{"formula": "Y₂Zr₂Si₆Ni₃Pd", "sg": "P4/mbm", "xc": "ML-r²SCAN", "bulk modulus [GPa]": 146}
{"formula": "BaH₁₈C₁₄N₁₀O₉", "sg": "P1̄", "xc": "ML-r²SCAN+rVV10", "bulk modulus [GPa]": 21.3}
{"formula": "ThPt₂TlAl", "sg": "P4/nmm", "xc": "ML-r²SCAN", "bulk modulus [GPa]": 116}
{"formula": "Cs2Rb2SnO4", "sg": "P-1", "xc": "ML-r²SCAN", "bulk modulus [GPa]": 28.9}
{"formula": "NaSbSi₂S₆", "sg": "P2₁/c", "xc": "ML-r²SCAN", "bulk modulus [GPa]": 20.0}
{"formula": "FeTiTe", "sg": "F-43m", "xc": "ML-r²SCAN", "bulk modulus [GPa]": 157}
{"formula": "La₅ZnSn₄", "sg": "P4/mmm", "xc": "ML-r²SCAN", "bulk modulus [GPa]": 54}
{"formula": "Au₃Sn₄Ge", "sg": "Cmmm", "xc": "ML-r²SCAN", "bulk modulus [GPa]": 76}
{"formula": "Mg2GaCoSi6Ir6", "sg": "Cm", "xc": "ML-r²SCAN", "bulk modulus [GPa]": 195}
{"formula": "Y₆MgRh₂", "sg": "Immm", "xc": "ML-r²SCAN", "bulk modulus [GPa]": 56}
{"formula": "ZrScMoPd", "sg": "P-1", "xc": "ML-r²SCAN", "bulk modulus [GPa]": 133}
{"formula": "Ti₂RhGa₃", "sg": "P6₃/mmc", "xc": "ML-r²SCAN", "bulk modulus [GPa]": 146}
{"formula": "MnVCu₆Si₂S₅", "sg": "Pm", "xc": "ML-r²SCAN+rVV10", "bulk modulus [GPa]": 83}
{"formula": "Sr6Mn5O16", "sg": "Cmce", "xc": "ML-r²SCAN+rVV10", "bulk modulus [GPa]": 125}
{"formula": "Ni11H12O2S2", "sg": "P21", "xc": "ML-r²SCAN+rVV10", "bulk modulus [GPa]": 101}
{"formula": "Sc₄Ga₂O", "sg": "Fd3̄m", "xc": "ML-r²SCAN", "bulk modulus [GPa]": 94}
{"formula": "Ca₇CrGa₇Co₈Pd", "sg": "Imma", "xc": "ML-r²SCAN", "bulk modulus [GPa]": 69}
{"formula": "BaMg₂Cl₆", "sg": "P3̄1m", "xc": "ML-r²SCAN", "bulk modulus [GPa]": 34.0}
{"formula": "Sc₂NiGaB₄", "sg": "Amm2", "xc": "ML-r²SCAN", "bulk modulus [GPa]": 175}
{"formula": "ZnInAlTe₃Se", "sg": "P1", "xc": "ML-r²SCAN+rVV10", "bulk modulus [GPa]": 35.7}
{"formula": "Pd₁₆BBi₇", "sg": "P1", "xc": "ML-r²SCAN", "bulk modulus [GPa]": 109}
{"formula": "YTh₆Co₃Cu₉Si₁₂Pt₂", "sg": "P3m1", "xc": "ML-r²SCAN", "bulk modulus [GPa]": 137}
{"formula": "AlMnB₂", "sg": "P1", "xc": "ML-r²SCAN", "bulk modulus [GPa]": 171}
{"formula": "LaFeCuBiO₆", "sg": "P2₁/c", "xc": "ML-r²SCAN+U", "bulk modulus [GPa]": 144}
{"formula": "Zr₄NbC₅", "sg": "R3̄m", "xc": "ML-r²SCAN", "bulk modulus [GPa]": 248}
{"formula": "LiBaMg₁₁", "sg": "C2/m", "xc": "ML-r²SCAN+rVV10", "bulk modulus [GPa]": 32.9}
{"formula": "Pb₃BiSrNb₃O₁₃", "sg": "P2₁", "xc": "ML-r²SCAN", "bulk modulus [GPa]": 89}
{"formula": "Mg₂HgZnS₄", "sg": "I4̄2m", "xc": "ML-r²SCAN", "bulk modulus [GPa]": 63}
{"formula": "Sc3Ti5Nb2C3", "sg": "Amm2", "xc": "ML-r²SCAN", "bulk modulus [GPa]": 123}
{"formula": "Fe₄ZnO", "sg": "P3m1", "xc": "ML-r²SCAN", "bulk modulus [GPa]": 152}
{"formula": "Sc3SiTe2", "sg": "C2/m", "xc": "ML-r²SCAN+rVV10", "bulk modulus [GPa]": 72}
{"formula": "Sn₅Bi₄Pd₁₅C₁₂", "sg": "Immm", "xc": "ML-r²SCAN", "bulk modulus [GPa]": 102}